Within ML-DD-RSH-CAM, Li on H's site in C14H17IO3 [P-1] (remark: further charges may be stable) is found to have a (0/1+) level relative to the valence band maximum of 1.59 eV.